{"compound": "CrGa2CoIr", "space_group": "Cccm, no. 66", "method": "ML-r2SCAN", "reflectance (633 nm) [%]": 53}